A fitted model's guesses (not calculations):

## GeS2 (space group Fdd2, no. 43), Au incorporated on the Ge sublattice
ML-r2SCAN+rVV10 with HSE06 band edges results
remark: further charges may be stable
transition level above valence band (0/-1): 1.68 eV

## ZnGaAsS (space group R3m, no. 160), Ge incorporated on the As sublattice
ML-r2SCAN with HSE06 band edges results
remark: further charges may be stable
transition level above valence band (0/-1): 0.24 eV

## Si(TeO3)2 (space group P2_1/c, no. 14), Si-on-Te antisite defect
ML-HSE06 results
remark: further charges may be stable
transition level above valence band (0/-1): 3.62 eV

## ZnTe, Li incorporated on the Zn sublattice
ML-r2SCAN+rVV10 with HSE06 band edges results
remark: further charges may be stable
transition level above valence band (0/-1): 0.06 eV

## YCuO2 (space group R-3m, no. 166), C incorporated on the O sublattice
ML-HSE06 results
remark: further charges may be stable
transition level above valence band (0/-1): 2.16 eV

## KNbSi3O9 (space group P-6c2, no. 188), Zr incorporated on the K sublattice
ML-DD-RSH-CAM results
remark: further charges may be stable
transition level above valence band (0/-1): 6.78 eV

## BaHf4(PO4)6 (space group Cmme, no. 67), Y incorporated on the Hf sublattice
ML-HSE06 results
remark: further charges may be stable
transition level above valence band (0/-1): 0.69 eV

## Ba2Zn2B6O13 (space group P-1), interstitial O
ML-r2SCAN with HSE06 band edges results
remark: further charges may be stable
transition level above valence band (0/-1): 2.48 eV

## In8As7P (space group F-43m), Mg on In's site
ML-HSE06 results
remark: further charges may be stable
transition level above valence band (0/-1): 0.03 eV

## ordered GaAs0.25P0.75 (space group P-43m, no. 215), S incorporated on the As sublattice
ML-HSE06 results
remark: further charges may be stable
transition level above valence band (0/-1): 2.03 eV

## SrLi2SiS4 (space group I222, no. 23), Li vacancy defect
ML-HSE06 results
remark: further charges may be stable
transition level above valence band (0/-1): 0.45 eV

## Sr6Pd5O15 (space group C2, no. 5), H interstitial
ML-DD-RSH-CAM results
remark: further charges may be stable
transition level above valence band (0/-1): 2.62 eV

## LaCuOSe (space group P4/nmm, no. 129), Se vacancy defect
ML-DD-RSH-CAM results
remark: further charges may be stable
transition level above valence band (0/-1): 2.62 eV

## AlN (space group F-43m), Mg on Al's site
ML-HSE06 results
remark: further charges may be stable
transition level above valence band (0/-1): 0.84 eV

## B2Mo3O12 (space group Pbcn, no. 60), Cr incorporated on the Mo sublattice
ML-HSE06 results
remark: further charges may be stable
transition level above valence band (0/-1): 2.77 eV

## KZn2(BO3)Cl2 (space group R32, no. 155), S incorporated on the Cl sublattice
ML-HSE06 results
remark: further charges may be stable
transition level above valence band (0/-1): 3.02 eV